1. Ag5 Al1 S8 Te2 (Pban, No. 50), tellurium diffusing interstitially, ion charge: 1, path: the easiest: ML-r2SCAN on a learned potential's paths E_m 0.43 eV
2. ordered ZnTe0.25S0.75 (P-43m, No. 215), zinc diffusing interstitially, ion charge: 2, path: the easiest: ML-r2SCAN+rVV10 on a learned potential's paths E_m 0.45 eV
3. O1 Sr1 (Fm-3m, No. 225), strontium vacancy diffusion, ion charge: 2, path: the easiest: ML-HSE06 on a learned potential's paths E_m 1.72 eV
4. Na16Pa7Ta2Nb7O48 (P21), Na migration by the vacancy mechanism, charge: 1, path: the easiest: ML-r2SCAN on a learned potential's paths E_m 0.92 eV
5. Cu(SbF6)F (Imma), Cu migration by the vacancy mechanism, charge: 2, path: the easiest: ML-r2SCAN on a learned potential's paths E_m 1.39 eV
6. Ca3 Ga3 Nb1 O14 Si2 (P321, No. 150), calcium diffusing interstitially, ion charge: 2, path: the easiest: ML-HSE06 on a learned potential's paths E_m 0.34 eV
7. As2 Fe1 O6 Sr2 (C2/m, No. 12), iron vacancy diffusion, ion charge: 2, path: the easiest: ML-r2SCAN+U on a learned potential's paths E_m 1.21 eV
8. Ba9 Ir3 La1 (C2/m, No. 12), barium vacancy diffusion, path: the easiest: ML-r2SCAN on a learned potential's paths E_m 0.63 eV